Output of a DFT surrogate for materials that may not exist (not simulated directly).

With ML-DD-RSH-CAM, we obtain for a missing As atom in orthorhombic Mg8Ge7As7P8 (Pnma, no. 62) (remark: further charges may be stable) an acceptor level (-/0) above E_v of 0.7 eV.
Calculations on an Ag antisite on the Pt site in orthorhombic BiAgPtS3 (P2_12_12_1, no. 19) with ML-DD-RSH-CAM (remark: further charges may be stable) yield an acceptor level (-/0) above E_v of 0.6 eV.
With ML-r²SCAN with HSE06 band edges, we obtain for a Sb-on-P substitution in monoclinic Li2CaPN3 (C2/c, no. 15) (remark: further charges may be stable) an acceptor level (-/0) above E_v of 3.2 eV.
Calculations on a Te antisite on the Y site in trigonal YAlSiTe (P3m1, no. 156) with ML-r²SCAN+rVV10 with HSE06 band edges (remark: further charges may be stable) yield an acceptor level (-/0) above E_v of 0.5 eV.